Machine-learning estimates for possibly hypothetical materials (not first-principles results).

| Crystal | Symmetry | Theory | Orientation-averaged linear expansion coefficient α(300 K) [×10⁻⁶ K⁻¹] |
|---|---|---|---|
| Sr2Ti2Sb2OF2 | I4/mmm | ML-DFT-r2SCAN | 13 |